Approximate values from a learned model (not first-principles results):

Formula; Symmetry; Theory; Transverse elastic wave velocity vt [km/s]
Nb4Au; Fmmm, No. 69; ML-DFT-r2SCAN; 1.99